Approximate values from a learned model (not calculations)

[ML-r2SCAN+rVV10] In4HfSe8 (indium hafnium selenide) in R3m: effective mass (holes) = 1.2 m₀
[ML-HSE06 + SOC] In0.625Al0.25Ga0.125As/Ga0.25In0.75As heterojunction on GaP(001) (remark: this method failed a lab check): Ec(In0.75Ga0.25As) - Ec(In0.625Al0.25Ga0.125As) = -0.3 eV
[ML-r²SCAN] GePbO4 in I41md, (100) slab: ionisation energy = 7.7 eV
[ML-r2SCAN+rVV10 with HSE06 band edges] hexagonal PdTe(10-10)/orthorhombic InGaN2(010) [wurtzite (10-10)] Schottky contact (remark: this method failed a lab check): n-type SBH = 0.2 eV
[ML-r2SCAN+rVV10] Ni3Ga5GeSe12 in Cm: heat of formation = -0.5 eV/atom
[ML-r²SCAN] Cr3InGa2Se9 in P-1, (010) surface: surface energy γ = 0.4 J m-2
[ML-r²SCAN] V12NiSn3 in Pmmm: free-carrier plasma frequency = 1.6 eV
[ML-r2SCAN+rVV10] amorphous Mg59Ga34Hf7 oxide (remark: a learned potential made the glass): modulus of elasticity = 124 GPa
[ML-r2SCAN+rVV10] film of Cu3Au(111) on HfGeO4(112) (remark: this method failed a lab check): interfacial cleavage energy = 1.5 J m-2
[ML-HSE06] Ba2In2O5 in Ima2, Sn on In's site (remark: further charges may be stable): ε(+/0) − Ev = 2.2 eV
[ML-r²SCAN] RhAlSi in P21/m, (101) surface: surface energy γ = 1.2 J m-2
[ML-HSE06] Cs4Ti3ZnSb2O12 in P21/m: estimated Eg = 4.5 eV
[ML-r2SCAN with HSE06 band edges] LiAsF6 in R-3, Te replacing F (Te_F) (remark: further charges may be stable): ε(0/-) − Ev = 6.1 eV
[ML-r2SCAN+rVV10 with HSE06 band edges] orthorhombic Mo2C(101)/rhombohedral CuGaO2(01-12) Schottky contact (remark: this method failed a lab check): n-type SBH = 0.9 eV
[ML-HSE06] Sr24As28Se27 in Pm: estimated Eg = 1.0 eV
[ML-r²SCAN] NbVZn4Ga2 in Pmna: heat of formation = -0.2 eV/atom
[ML-r2SCAN+rVV10] monolayer PbI2/TiN(110) interface: unrelaxed W_sep = 1.6 J m-2
[ML-r²SCAN] Sr3Ca12Al in P4/mmm: compression modulus = 17 GPa
[ML-HSE06] BeAs2N4 in Fd-3m: estimated Eg = 3.1 eV
[ML-r2SCAN+rVV10 with HSE06 band edges] monolayer SnS2/HfN(100) interface (remark: this method failed a lab check): n-type SBH = 0.2 eV
[ML-r²SCAN] amorphous As74Ti21Y5 oxide (remark: a learned potential made the glass): estimated Eg (with band tails) = 3.1 eV
[ML-r2SCAN+rVV10] GeInFeS4 in I-4, (100) surface: ionisation energy = 5.9 eV
[ML-r2SCAN+rVV10] AgBSb2 in I4/mmm: heat of formation = 0.3 eV/atom
[ML-r2SCAN+rVV10 with HSE06 band edges] Im-3m Ta(110) on Fm-3m NaCl(100), fit 2 (remark: this method failed a lab check): n-type SBH = 1.8 eV
[ML-r2SCAN+rVV10] a-Se65S27Sn8 (remark: a learned potential made the glass): volumetric mass density = 3.8 g/cm3
[ML-r²SCAN] K4Nd4NiPd3O12 in R3m: ε(0) = 15
[ML-r²SCAN] intermetallic Ta3V3AgW2 in I4mm: modulus of elasticity in shear = 64 GPa
[ML-r2SCAN+rVV10 with HSE06 band edges] film of Sn(100) on KCl(110): n-type SBH = 2.9 eV
[ML-r2SCAN+rVV10] a-Te52Ge28Si20 (remark: a learned potential made the glass): volumetric mass density = 4.9 g/cm3
[ML-HSE06] Ac2Si2S7 in Pc, Al replacing Ac (Al_Ac) (remark: further charges may be stable): ε(0/-) − Ev = 3.0 eV
[ML-r2SCAN+rVV10 with HSE06 band edges] P42/mnm MgF2(100) on Fdd2 Sr3P4(010): Ev(MgF2) - Ev(Sr3P4) = -6.8 eV
[ML-r2SCAN+rVV10] SnGe3Se2S6 in Ibam, at a temperature of 300 K: κ_lat without phonon-isotope scattering = 2.3 W/mK